Estimates for ideal, clean interfaces

{"compound": "ZrPtGe(001) on Sn(101)", "method": "surrogate r²SCAN+rVV10", "work of separation [J/m²]": 2.3}
{"compound": "P4/mmm FePd(001) on R-3m KDyS2(10-14)", "method": "surrogate r²SCAN+rVV10", "remark": "this method failed a lab check: work of separation", "work of separation [J/m²]": 1.52}
{"compound": "PdCoO2(01-15) on AuSn(10-10)", "method": "surrogate r²SCAN+rVV10", "work of separation [J/m²]": 2.01}
{"compound": "Pm-3m MgAu(100) on Fm-3m Al(111)", "method": "surrogate r²SCAN+rVV10", "work of separation [J/m²]": 2.21}
{"compound": "Sc2C(0001) on ScGe2(010)", "method": "surrogate r²SCAN+rVV10", "work of separation [J/m²]": 3.35}
{"compound": "F-43m YNiSb(100) on P42/mnm ZnF2(110)", "method": "surrogate r²SCAN+rVV10", "work of separation [J/m²]": 1.15}
{"compound": "Ti2GaC(0001) on Ru(0001)", "method": "surrogate r²SCAN+rVV10", "work of separation [J/m²]": 5.6}
{"compound": "LuS(100) on ScSb(100)", "method": "surrogate r²SCAN+rVV10", "work of separation [J/m²]": 0.94}
{"compound": "AlInAs2(112) [zincblende (110)] on Cu2ZnSiTe4(110)", "method": "surrogate r²SCAN+rVV10", "work of separation [J/m²]": 0.77}
{"compound": "P-3m1 SrMg2Bi2(0001) on R-3m BaSiF6(11-20)", "method": "surrogate r²SCAN+rVV10", "work of separation [J/m²]": 0.52}
{"compound": "Fd-3m YNi2(111) on Fm-3m CaSe(100)", "method": "surrogate r²SCAN+rVV10", "remark": "this method failed a lab check: work of separation", "work of separation [J/m²]": 1.25}
{"compound": "P21/m HfS3(001) on I-42d SiO2(001)", "method": "surrogate r²SCAN+rVV10", "work of separation [J/m²]": 0.3}